Output of a DFT surrogate:

Compound & Symmetry & Functional & Remark & Result \\
\hline
AuB$_{3}$Nb$_{2}$ & #65 & ML-r2SCAN & - & predicted band gap 0.0 eV \\
Ti (0001)/1L-SnO contact & - & ML-r²SCAN+rVV10 & - & unrelaxed work of separation 1.7 J/m² \\
BiO$_{6}$PtSb & #163 & ML-r2SCAN & - & static dielectric constant 21 \\
amorphous Ta56Ti29Nb15 oxide & - & ML-r²SCAN+rVV10 & a learned potential made the glass & formation energy -3.1 eV/atom \\